Machine-learning estimates, not calculations

ML-estimated r²SCAN+rVV10 gives P-3m1 HfSe2(0001) on R-3c GaF3(0001) a work of separation of 0.12 J/m².

ML-estimated r²SCAN+rVV10 gives V$_{3}$Sn(100) [Pm$\bar{3}$n] on top of platinum ditelluride (0001) [P$\bar{3}$m1] a work of separation of 1.95 J/m².

ML-estimated r²SCAN+rVV10 predicts that P63/mmc Hf(10-11) on P42/mnm TaO2(101) has a work of separation of 2.98 J/m².

ML-estimated r²SCAN+rVV10 gives pentatungsten trisilicide (100) [I4/mcm] on top of Ca$_{3}$PN(110) [Pm$\bar{3}$m] (remark: this method failed a lab check: work of separation) a work of separation of 2.44 J/m².

ML-estimated r²SCAN+rVV10 gives platinum monogermanide (001) [Pnma] on top of YPd$_{3}$(100) [Pm$\bar{3}$m] a work of separation of 3.04 J/m².

ML-estimated r²SCAN+rVV10 predicts that TiRu(100) [Pm$\bar{3}$m] on top of tantalum pentoxide (110) [C2/c] (remark: this method failed a lab check: work of separation) has a work of separation of 2.77 J/m².

ML-estimated r²SCAN+rVV10 predicts that hafnium(0001) [P6$_{3}$/mmc] on top of Gd$_{3}$GaO$_{6}$(110) [Cmc2$_{1}$] (remark: this method failed a lab check: work of separation) has a work of separation of 2.3 J/m².

ML-estimated r²SCAN+rVV10 gives Bi$_{2}$In$_{4}$S$_{9}$(001) [P2$_{1}$/m] on top of lead selenide (110) [Fm$\bar{3}$m] a work of separation of 0.58 J/m².

ML-estimated r²SCAN+rVV10 gives Sb$_{2}$Te(0001) [P$\bar{3}$m1] on top of lanthanum monoselenide (100) [Fm$\bar{3}$m] a work of separation of 0.91 J/m².

ML-estimated r²SCAN+rVV10 predicts that P63/mmc K3Sb(0001) on P-3m1 BaMg2Sb2(0001) has a work of separation of 0.55 J/m².

ML-estimated r²SCAN+rVV10 predicts that P63/mmc InSe(0001) on Cmcm CaPtO3(001) has a work of separation of 0.33 J/m².

ML-estimated r²SCAN+rVV10 predicts that potassium phosphide (0001) [P6$_{3}$/mmc] on top of Ca$_{3}$SnO(110) [Pm$\bar{3}$m] has a work of separation of 0.67 J/m².